Output of a DFT surrogate for materials that may not exist (not simulated directly):

formula, space group, method, long-wavelength birefringence
LiCoHfO4, No. 74, ML-r2SCAN+U shifted to the HSE06 gap, 0.109
Rb2NbSe3, P-1, ML-r2SCAN+rVV10 shifted to the HSE06 gap, 0.27
NH4VBr3, No. 173, ML-r2SCAN shifted to the HSE06 gap, 0.0230
Se7H6AgF3N2O2, P-1, ML-r2SCAN+rVV10 shifted to the HSE06 gap, 0.33
NaCuBi2, No. 58, ML-r2SCAN shifted to the HSE06 gap, 0.99
CrThSbO6, No. 163, ML-r2SCAN+U shifted to the HSE06 gap, 0.051
CuAs2F8, No. 12, ML-r2SCAN shifted to the HSE06 gap, 0.115
Na4MoO5, No. 14, ML-r2SCAN shifted to the HSE06 gap, 0.071
Pb18H22N4O8, No. 2, ML-r2SCAN+rVV10 shifted to the HSE06 gap, 0.116
C14H26P4O8S, No. 1, ML-r2SCAN+rVV10 shifted to the HSE06 gap, 0.053
Cs5NaInAg2H11, No. 164, ML-r2SCAN+rVV10 shifted to the HSE06 gap, 0.0149
Hg3ZrSe2F6, No. 164, ML-r2SCAN shifted to the HSE06 gap, 0.116